formula	space group	functional	product of bulk resistivity and mean free path (ρ0λ) along the optimal axis [×10⁻¹⁶ Ω m²]
Mn₂GaSi	P312, No. 149	ML-DFT-r2SCAN	19.6